Estimated by a model fitted to DFT

BeO, I atom at an interstitial site carrying total charge +1, wurtzite / ML-estimated r2SCAN / migration barrier: 1.84 eV
In2O3 [Ia-3], diffusing Fe interstitials [+4], bixbyite / surrogate r2SCAN / long-range migration barrier: 1.32 eV
CaF2, Te_F + V_F complex, q = 0, fluorite-type / surrogate r2SCAN / long-range migration barrier: 2.41 eV
HfO2 [Pca21], interstitially diffusing P [+1], polar orthorhombic / estimated HSE06 / rate-limiting migration barrier: 1.44 eV